Machine-learning estimates, not calculations

{"formula": "monoclinic HfO2", "case": "iron in place of one hafnium atom paired with an extra, interstitial beryllium atom", "xc": "ML-estimated HSE06", "neutral-state association energy [eV]": 6.17}
{"formula": "c-Si", "case": "Co_i-F_i complex", "xc": "ML-HSE06", "binding energy (positive if they attract) (Fermi level at mid-gap) [eV]": 0.48}